Estimates, from a fitted model

For each compound: ML-estimated volume per atom [Å³]; ML-estimated bulk modulus [GPa]; ML-estimated Debye temperature Θ_D [K]; ML-estimated highest optical mode frequency [cm^-1]; ML-estimated modulus of rigidity [GPa]
Cu1 H3 O7 Se1 Tb1 | 11.2, 57, 350, 2445, 26
K0.43Rb0.57NaTe | 36, 18, 170, 172, 9
Al2Mo3H6O12 | 9.0, 110, 600, 2286, 67
Lu1 Pb1 Zn2 | 21, 67, 210, 171, 33
Nb2P0.5Ga0.5C | 13.7, 210, 530, 634, 120
PrSr0.5Ba0.5MgIrO6 | 12.7, 140, 400, 746, 60
Mn1 Na1 O4 Rh1 | 11.1, 100, 420, 655, 49
Eu3Ni2O7 | 11.7, 160, 390, 578, 65